About these data: all values are estimated by a machine-learned model of the named method and are neither calculated nor measured. Some random noise has been added.

Question: For interstitial Co next to the C_i defect in AlAs (F-43m) (remark: all defects neutral), what is the pairwise binding energy in estimated HSE06? Answer: 2.90 eV.
Estimated association energy (energy released on pairing, with all species neutral) for the nearest-neighbour configuration of one Pt atom in an interstitial position and Bi at a site normally held by Ge in SiGe, ordered as zinc blende (the real alloy is random) (estimated HSE06): 0.55 eV.
Going by estimated r2SCAN, the segregation energy (final minus initial energy as the dopant leaves the semiconductor interior for the best interface site) for vanadium at an interstitial site at the Si(111) face beneath a layer of CoSi (remark: an idealized interface) should be -1.64 eV.
Going by estimated HSE06, the defect-defect binding energy for a defect pair in SiGe with W on the Si sublattice next to Zr at an interstitial site (remark: all defects neutral) should be about 2.2 eV.
Property: relaxed separation work; system: rhombohedral trifluoride-type AlF3(01-12) coated with Pb(111), with C at 8.3 atoms per nm² at the boundary (remark: not checked against measurements); estimated r2SCAN value: about 0.6 J/m2.
The predicted defect binding energy (pair and separate parts all uncharged, positive means bound) for SiGe, ordered as zinc blende (the real alloy is random) containing Sc occupying one Si site and the Sc-on-Ge substitution as nearest neighbours, using estimated HSE06, is 1.9 eV.
Evaluating the interfacial dopant segregation energy for an interstitial B atom at the Ge(001) face beneath a layer of amorphous HfO2 (remark: an idealized interface; a learned potential made the glass) with estimated r2SCAN gives -6.1 eV.
If estimated HSE06 is used for the 1NN complex of one Au atom in place of a host B atom with one Ru atom in an interstitial position in bulk hexagonal BN (remark: all defects neutral), the resulting defect-defect binding energy is 5.9 eV.
Within the estimated HSE06 approximation, the neutral complex binding energy for one Cl atom in place of a host O atom directly beside an extra Fe atom between lattice sites in LaAlO3 (R-3c) takes the value 0.27 eV.
The estimated r2SCAN+rVV10 data give the relaxed work of separation (cost per unit area of detaching the film, with the impurity on the more favourable face) for the Na(110)-on-N-ended tungsten carbide-type TaN(0001) interface carrying 11.8 atoms of Al per square nanometre (remark: this method has passed no lab check, and failed one on pairs that react) as about 1.6 J/m².
In this work, the relaxed film-substrate work of separation for the Au(001)/rutile-type IrO2(110) interface after the addition of O at 0.22 monolayer coverage (remark: not checked against measurements) at the estimated r2SCAN level is 0.9 J/m2.
For the neutral complex binding energy for a defect pair in SrTiO3 with Zr at an interstitial site next to In on the Sr sublattice, the estimated HSE06 value is about 3.4 eV.
Estimated interfacial dopant segregation energy for an interface between Au and Ge(001) containing an interstitial Hf atom (remark: an idealized interface) (estimated r2SCAN): about -3.65 eV.
